A fitted model's guesses for known or invented materials:

- La3AuAl (space group C2/m): ML-r²SCAN plasma frequency ω_p 2.29 eV
- Ni(001)/MgWO₄(1̄11) (wolframite structure) interface: ML-r²SCAN+rVV10 with HSE06 band edges electron barrier height 0.94 eV
- BaSBi₂ (space group F4̄3m): ML-r²SCAN estimated E_gap 0.00 eV
- amorphous Sn34In33Zn33 oxide: ML-r²SCAN+rVV10 (remark: a learned potential made the glass) formation energy -1.71 eV per atom
- Cu, dilute Mn impurity: ML-r²SCAN enthalpy of dissolution of the solute from its elemental form 0.16 eV
- Hf₃S₂ (space group I4/mmm): ML-PBEsol + spin-orbit coupling resistivity ρ at 300 K 26.3 micro-ohm cm
- InAs0.375P0.625/Al0.625Ga0.375As0.5625Sb0.4375 on InP(001): ML-HSE06 + spin-orbit coupling (remark: this method failed a lab check) conduction band step from InAs₀.₃₇₅P₀.₆₂₅ to Al₀.₆₂₅Ga₀.₃₇₅As₀.₅₆₂₅Sb₀.₄₃₇₅ 0.88 eV
- Fe₂CoZnC (space group C2/m), (110) surface: ML-GGA-PBEsol surface energy per unit area 2.36 J/m2